{"compound": "orthorhombic V2Sr2TeOF10", "space_group": "Pbcm, #57", "method": "ML-r2SCAN and HSE06", "electronic polarisability [Å³ per formula unit]": 21.3}